Values estimated by a neural network.

Calculations on H vacancy in Si15H18N2O2S [P-1] with ML-HSE06 (remark: further charges may be stable) yield a charge-state transition level (+1/0) under the CBM of 2.1 eV.
With ML-r2SCAN, we obtain for the neutral point defect V_{O} in Ca₈LaSb₇O₂₄ [P-62m, No. 189] a change in total cell magnetization due to one vacancy of 0.00 μB.
With ML-r²SCAN+U, we obtain for Mg₂VO(PO₄)₂ [I4cm, No. 108] a Debye temperature from the first moment of the phonon density of states of 958 K.
Calculations on Hf₁₅MnSi₁₆ [Cm, No. 8] with ML-LDA yield a magnetic moment of 0.00 μB/atom.